These calculated values have been blurred a little, so none is exact

Compound, Space group, Case, Method, Remark, Result
anatase TiO2, I41/amd, Mg on Ti's site next to Y on Ti's site, approximate DFT-HSE06, the host may rearrange around Mg_Ti–Y_Ti(+1); a lower state of Mg_Ti–Y_Ti(+1) may be missing; the host may rearrange around Y_Ti(+1), "pair binding energy (Mg_Ti^0 + Y_Ti^+ ⇌ (Mg_Ti-Y_Ti)^+, positive if bound) 0.99 eV"
corundum (Al2O3), -, gallium substituting for aluminum (GaAl), approximate DFT-HSE06, -, ε(+/0) − Ev 0.52 eV